# Predictions of a model fitted to DFT for materials that may not exist

crystal  symmetry  case  functional  remark  result
Pm-3m BaZrO$_3$(110)/R-3m RbNdS$_2$(10-14) heterojunction  -  -  ML-r²SCAN+rVV10 with HSE06 band edges  4f levels left out  valence-band offset (BaZrO$_3$ minus RbNdS$_2$) -1.82 eV
Pnma YF$_3$(010) on a P6$_3$/mmc WS$_2$(0001) substrate  -  -  ML-r²SCAN+rVV10  this method failed a lab check  W$_{sep}$ 0.27 J/m²
SmScTeS$_2$  #33  (110) surface plane  ML-r2SCAN  4f levels left out  ionization potential (IP) 5.75 eV
R-3m PtCoO$_2$(0001) on a Pbcn W$_2$C(101) substrate  -  -  ML-r²SCAN+rVV10  this method failed a lab check  W$_{sep}$ 6.28 J/m²
Na5Pr4Ge4O16F  I-4  interstitial H, in the growth that favours it most  ML-r²SCAN with HSE06 band edges  further charges may be stable  formation energy ΔE$_f$ with the Fermi level at the center of the bandgap 0.55 eV
InZr4S8  R-3m  (10-14) surface  ML-RPBE  -  H adsorption energy (RPBE) 0.37 eV
β-Ga$_2$O$_3$(010)/HfIr$_3$ interface  -  -  ML-r2SCAN  -  areal energy density of the interface 1.28 J/m²
HfGd$_2$C$_2$  #189  -  ML-r2SCAN  -  bulk elastic modulus 108 GPa